Surrogate-model predictions

Crystal; Theory; Remark; Result
Fm-3m Ag(111) on Fm-3m CaS(100); ML-r2SCAN+rVV10; this method failed a lab check: work of separation; separation work 0.7 J m⁻²
orthorhombic Pd3B(110) grown on tetragonal Y2Ge2O7(001); ML-r2SCAN+rVV10; this method failed a lab check: work of separation; separation work 1.2 J m⁻²
Ir(001)/niobium monoxide-type NbO(110) stack; ML-r2SCAN+rVV10; this method has passed no lab check, and failed one on pairs that react; ideal work of separation (W_sep) 4.2 J m⁻²
F-43m CuCl(111)A on I4/mmm Bi2O2Se(101); ML-r2SCAN+rVV10; -; separation work 0.4 J m⁻²
monoclinic ScAl3N4(010) [wurtzite (11-20)] grown on orthorhombic MgGeN2(010); ML-r2SCAN+rVV10; -; separation work 4.3 J m⁻²
hexagonal Hf5Si3(10-10) grown on cubic Rb2S(110); ML-r2SCAN+rVV10; this method failed a lab check: work of separation; separation work 1.2 J m⁻²
cubic GaSb(110) grown on B1 LiF(100); ML-r2SCAN+rVV10; -; separation work 0.2 J m⁻²
hexagonal Ru(0001) grown on orthorhombic InI(001); ML-r2SCAN+rVV10; this method failed a lab check: work of separation; separation work 1.3 J m⁻²
F-43m SiGe(110) on I-42d CuGaS2(101); ML-r2SCAN+rVV10; -; separation work 1.3 J m⁻²
P63/m Nb3S4(10-10) on Cmc21 Sr2Nb2O7(010); ML-r2SCAN+rVV10; this method failed a lab check: work of separation; separation work 1.2 J m⁻²
rhombohedral Cs2O(10-14) grown on cubic CsF(100); ML-r2SCAN+rVV10; -; separation work 0.4 J m⁻²
face-centered cubic Pd(111) grown on tetragonal NiF2(101); ML-r2SCAN+rVV10; this method failed a lab check: work of separation; separation work 0.9 J m⁻²
tetragonal MoSi2(001) grown on monoclinic Ag2SiS3(001); ML-r2SCAN+rVV10; this method failed a lab check: work of separation; separation work 1.1 J m⁻²
P6/mmm YSi2(10-11) on Fd-3m YRh2(100); ML-r2SCAN+rVV10; -; separation work 3.6 J m⁻²
cubic LaPd3(100) grown on SiO2(001) (I-42d); ML-r2SCAN+rVV10; this method failed a lab check: work of separation; separation work 2.5 J m⁻²
β-Ta2N(0001) grown on tetragonal TiGa3(001); ML-r2SCAN+rVV10; -; separation work 4.7 J m⁻²
cubic BP(110) grown on orthorhombic perovskite YScO3(001); ML-r2SCAN+rVV10; -; separation work 2.1 J m⁻²
tetragonal Nb3Si(100) grown on simple cubic Po(100); ML-r2SCAN+rVV10; -; separation work 2.1 J m⁻²
cubic CaO(100) grown on tetragonal Ba3SiO5(001); ML-r2SCAN+rVV10; -; separation work 0.6 J m⁻²
hexagonal Ti(10-10) grown on orthorhombic Cu2ZnSiS4(110); ML-r2SCAN+rVV10; this method failed a lab check: work of separation; separation work 2.5 J m⁻²
cubic CsF(100) grown on cubic BP(110); ML-r2SCAN+rVV10; -; separation work 0.3 J m⁻²
TiN(001)/orthorhombic perovskite-type NaTaO3(001) stack; ML-r2SCAN+rVV10; this method failed a lab check: a work of adhesion's change between two substrates; ideal work of separation (W_sep) 1.3 J m⁻²
P6/mmm YSi2(10-11) on P6/mmm TiB2(0001); ML-r2SCAN+rVV10; -; separation work 4 J m⁻²
cubic Co2MnSi(110) grown on tetragonal Nb4O5(100); ML-r2SCAN+rVV10; -; separation work 3.1 J m⁻²